Learned estimates of DFT results for possibly hypothetical materials (not calculations)

orthorhombic SrLaPdAu (Amm2) | ML-r²SCAN | Im ε_inter at ħω = 2 eV: 11.0
orthorhombic Li9Ga4 (Pma2) | ML-r²SCAN | Im ε_inter at ħω = 2 eV: 12.2
monoclinic Sr3Ca3Si24Bi2 (Pm) | ML-r²SCAN | Im ε_inter at ħω = 2 eV: 10.8
orthorhombic NbVPd6 (Pmm2) | ML-r²SCAN | Im ε_inter at ħω = 2 eV: 33.2
tetragonal NbGe2Zn (P4/mmm) | ML-r²SCAN | Im ε_inter at ħω = 2 eV: 24.9
orthorhombic Ta3Zn5Te3Pt (Cmcm) | ML-r²SCAN | Im ε_inter at ħω = 2 eV: 14.2
trigonal W3CrTi2N2 (P3m1) | ML-r²SCAN | Im ε_inter at ħω = 2 eV: 26.1
tetragonal Sr2Cu3GaAl4 (P-4m2) | ML-r²SCAN | Im ε_inter at ħω = 2 eV: 14.9